Values estimated by a neural network for materials that may not exist (not calculations).

When the Si₀.₇₅Ge₀.₁₂₅Sn₀.₁₂₅/Zn₀.₆₂₅Mg₀.₃₇₅Se heterojunction, pseudomorphic on InP(110) is calculated with ML-HSE06 with spin–orbit coupling (remark: this method failed a lab check), the valence band offset E_v(Si₀.₇₅Ge₀.₁₂₅Sn₀.₁₂₅) − E_v(Zn₀.₆₂₅Mg₀.₃₇₅Se) is 1.5 eV.
We ran ML-HSE06 with spin–orbit coupling on the AlP₀.₁₂₅Sb₀.₈₇₅/Al₀.₇₅Ga₀.₂₅Sb heterojunction, pseudomorphic on In₀.₆₂₅Al₀.₃₇₅As(001) (remark: this method failed a lab check) and found that its valence band offset E_v(AlP₀.₁₂₅Sb₀.₈₇₅) − E_v(Al₀.₇₅Ga₀.₂₅Sb) is -0.2 eV.
We ran ML-HSE06 with spin–orbit coupling on the In₀.₇₅Al₀.₂₅P/MgS heterojunction, pseudomorphic on GaP(001) (remark: this method failed a lab check) and found that its valence band offset E_v(In₀.₇₅Al₀.₂₅P) − E_v(MgS) is 2.1 eV.
We ran ML-HSE06 with spin–orbit coupling on the In₀.₂₅Al₀.₂₅Ga₀.₅Sb/In₀.₃₇₅Al₀.₆₂₅Sb heterojunction, pseudomorphic on In₀.₂₅Al₀.₇₅Sb(001) (remark: this method failed a lab check) and found that its valence band offset E_v(In₀.₂₅Al₀.₂₅Ga₀.₅Sb) − E_v(In₀.₃₇₅Al₀.₆₂₅Sb) is 0.2 eV.
When In0.875Al0.125P/AlAs0.25Sb0.75 on GaSb(001) is calculated with ML-HSE06 with spin–orbit coupling (remark: this method failed a lab check), the valence band offset E_v(In₀.₈₇₅Al₀.₁₂₅P) − E_v(AlAs₀.₂₅Sb₀.₇₅) is -0.4 eV.
When InP/AlAs0.875Sb0.125 on InP(001) is calculated with ML-HSE06 with spin–orbit coupling (remark: this method failed a lab check), the valence band offset E_v(InP) − E_v(AlAs₀.₈₇₅Sb₀.₁₂₅) is -0.2 eV.
We ran ML-HSE06 with spin–orbit coupling on the GaAs₀.₆₈₇₅P₀.₃₁₂₅/Zn₀.₄₃₇₅Cd₀.₅₆₂₅Se heterojunction, pseudomorphic on GaAs(001) (remark: this method failed a lab check) and found that its valence band offset E_v(GaAs₀.₆₈₇₅P₀.₃₁₂₅) − E_v(Zn₀.₄₃₇₅Cd₀.₅₆₂₅Se) is 0.6 eV.
When the In₀.₁₂₅Ga₀.₈₇₅As/GaAs₀.₅Sb₀.₅ heterojunction, pseudomorphic on InP(110) is calculated with ML-HSE06 with spin–orbit coupling (remark: this method failed a lab check), the valence band offset E_v(In₀.₁₂₅Ga₀.₈₇₅As) − E_v(GaAs₀.₅Sb₀.₅) is -0.3 eV.
We ran ML-HSE06 with spin–orbit coupling on the In₀.₅₆₂₅Al₀.₀₆₂₅Ga₀.₃₇₅As/Hg₀.₂₅Mg₀.₇₅S heterojunction, pseudomorphic on InP(001) (remark: this method failed a lab check) and found that its valence band offset E_v(In₀.₅₆₂₅Al₀.₀₆₂₅Ga₀.₃₇₅As) − E_v(Hg₀.₂₅Mg₀.₇₅S) is 1.6 eV.
When ZnTe/In0.625Al0.125Ga0.25As on GaAs0.25Sb0.75(001) is calculated with ML-HSE06 with spin–orbit coupling (remark: this method failed a lab check), the valence band offset E_v(ZnTe) − E_v(In₀.₆₂₅Al₀.₁₂₅Ga₀.₂₅As) is 0.0 eV.
We ran ML-HSE06 with spin–orbit coupling on the In₀.₈₇₅Al₀.₁₂₅As₀.₉₃₇₅P₀.₀₆₂₅/AlSb heterojunction, pseudomorphic on GaSb(001) (remark: this method failed a lab check) and found that its valence band offset E_v(In₀.₈₇₅Al₀.₁₂₅As₀.₉₃₇₅P₀.₀₆₂₅) − E_v(AlSb) is -0.2 eV.
We ran ML-HSE06 with spin–orbit coupling on the Si₀.₈₁₂₅Ge₀.₀₆₂₅Sn₀.₁₂₅/Si₀.₉₃₇₅Ge₀.₀₆₂₅ heterojunction, pseudomorphic on Si₀.₇₅Ge₀.₂₅(110) (remark: this method failed a lab check) and found that its valence band offset E_v(Si₀.₈₁₂₅Ge₀.₀₆₂₅Sn₀.₁₂₅) − E_v(Si₀.₉₃₇₅Ge₀.₀₆₂₅) is 0.4 eV.
We ran ML-HSE06 with spin–orbit coupling on the Hg₀.₅Zn₀.₃₁₂₅Mg₀.₁₈₇₅Te/MgTe heterojunction, pseudomorphic on MgTe(001) (remark: this method failed a lab check) and found that its valence band offset E_v(Hg₀.₅Zn₀.₃₁₂₅Mg₀.₁₈₇₅Te) − E_v(MgTe) is 0.9 eV.
When Ge0.875Sn0.125/AlP0.6875Sb0.3125 on Ge0.96875Sn0.03125(001) is calculated with ML-HSE06 with spin–orbit coupling (remark: this method failed a lab check), the valence band offset E_v(Ge₀.₈₇₅Sn₀.₁₂₅) − E_v(AlP₀.₆₈₇₅Sb₀.₃₁₂₅) is 1.0 eV.
We ran ML-HSE06 with spin–orbit coupling on the Zn₀.₃₇₅Cd₀.₆₂₅Se/CdS heterojunction, pseudomorphic on In₀.₇₅Al₀.₂₅P₀.₉₃₇₅Sb₀.₀₆₂₅(110) (remark: this method failed a lab check) and found that its valence band offset E_v(Zn₀.₃₇₅Cd₀.₆₂₅Se) − E_v(CdS) is 0.6 eV.
When the Si₀.₂₈₁₂₅Ge₀.₇₁₈₇₅/Si₀.₆₈₇₅Ge₀.₃₁₂₅ heterojunction, pseudomorphic on Si₀.₃₇₅Ge₀.₆₂₅(001) is calculated with ML-HSE06 with spin–orbit coupling (remark: this method failed a lab check), the valence band offset E_v(Si₀.₂₈₁₂₅Ge₀.₇₁₈₇₅) − E_v(Si₀.₆₈₇₅Ge₀.₃₁₂₅) is 0.3 eV.
We ran ML-HSE06 with spin–orbit coupling on the ZnS₀.₈₇₅Se₀.₁₂₅/ZnS heterojunction, pseudomorphic on Ge(110) (remark: this method failed a lab check) and found that its valence band offset E_v(ZnS₀.₈₇₅Se₀.₁₂₅) − E_v(ZnS) is 0.1 eV.
When Al0.75Ga0.25As0.1875Sb0.8125/In0.875Al0.125As0.375P0.625 on InAs(001) is calculated with ML-HSE06 with spin–orbit coupling (remark: this method failed a lab check), the valence band offset E_v(Al₀.₇₅Ga₀.₂₅As₀.₁₈₇₅Sb₀.₈₁₂₅) − E_v(In₀.₈₇₅Al₀.₁₂₅As₀.₃₇₅P₀.₆₂₅) is 0.4 eV.
We ran ML-HSE06 with spin–orbit coupling on the Al₀.₆₂₅Ga₀.₃₇₅As/In₀.₆₂₅Ga₀.₃₇₅As heterojunction, pseudomorphic on ZnSe(110) (remark: this method failed a lab check) and found that its valence band offset E_v(Al₀.₆₂₅Ga₀.₃₇₅As) − E_v(In₀.₆₂₅Ga₀.₃₇₅As) is -0.6 eV.
When the In₀.₁₈₇₅Al₀.₁₂₅Ga₀.₆₈₇₅As₀.₇₅P₀.₂₅/In₀.₁₈₇₅Al₀.₃₇₅Ga₀.₄₃₇₅P heterojunction, pseudomorphic on GaP(110) is calculated with ML-HSE06 with spin–orbit coupling (remark: this method failed a lab check), the valence band offset E_v(In₀.₁₈₇₅Al₀.₁₂₅Ga₀.₆₈₇₅As₀.₇₅P₀.₂₅) − E_v(In₀.₁₈₇₅Al₀.₃₇₅Ga₀.₄₃₇₅P) is 0.7 eV.
We ran ML-HSE06 with spin–orbit coupling on Hg0.625Zn0.375Te/Cd0.4375Mg0.5625Te on CdTe(110) (remark: this method failed a lab check) and found that its valence band offset E_v(Hg₀.₆₂₅Zn₀.₃₇₅Te) − E_v(Cd₀.₄₃₇₅Mg₀.₅₆₂₅Te) is 0.7 eV.
We ran ML-HSE06 with spin–orbit coupling on the CdS₀.₃₇₅Te₀.₆₂₅/In₀.₁₈₇₅Al₀.₈₁₂₅As₀.₅₆₂₅Sb₀.₄₃₇₅ heterojunction, pseudomorphic on CdTe(110) (remark: this method failed a lab check) and found that its valence band offset E_v(CdS₀.₃₇₅Te₀.₆₂₅) − E_v(In₀.₁₈₇₅Al₀.₈₁₂₅As₀.₅₆₂₅Sb₀.₄₃₇₅) is -0.6 eV.
We ran ML-HSE06 with spin–orbit coupling on the AlAs₀.₃₁₂₅P₀.₆₈₇₅/Al₀.₀₆₂₅Ga₀.₉₃₇₅As₀.₄₃₇₅P₀.₅₆₂₅ heterojunction, pseudomorphic on Ge(110) (remark: this method failed a lab check) and found that its valence band offset E_v(AlAs₀.₃₁₂₅P₀.₆₈₇₅) − E_v(Al₀.₀₆₂₅Ga₀.₉₃₇₅As₀.₄₃₇₅P₀.₅₆₂₅) is -0.6 eV.
When the Hg₀.₃₁₂₅Mg₀.₆₈₇₅Se₀.₈₁₂₅Te₀.₁₈₇₅/In₀.₄₃₇₅Al₀.₅₆₂₅As heterojunction, pseudomorphic on GaSb(110) is calculated with ML-HSE06 with spin–orbit coupling (remark: this method failed a lab check), the valence band offset E_v(Hg₀.₃₁₂₅Mg₀.₆₈₇₅Se₀.₈₁₂₅Te₀.₁₈₇₅) − E_v(In₀.₄₃₇₅Al₀.₅₆₂₅As) is -0.7 eV.